Machine-learning estimates, not calculations

We ran surrogate HSE06 on a nearest-neighbor pair of a Cr interstitial and substitutional O on the N sublattice in beta-Si3N4 (P63/m) and found that its energy lowering upon pairing, O_N(-1) + Cr_i(-1) → O_N–Cr_i(-2) is 2.01 eV.

We ran estimated HSE06 on a complex of Cd on the B site and substitutional N on the B sublattice in bulk hexagonal BN and found that its equilibrium binding energy at the conduction band's bottom is 0.72 eV.

We ran estimated HSE06 on the Cl_Si-Ti_Si pair in 4H-SiC and found that its energy gain upon Cl_Si(+3) + Ti_Si(0) → Cl_Si–Ti_Si(+3) is 0.13 eV.

We ran estimated HSE06 on a complex of arsenic on the gallium site and sulfur on the oxygen site in β-Ga2O3 and found that its binding energy, neutral complex from neutral partners is 0.28 eV.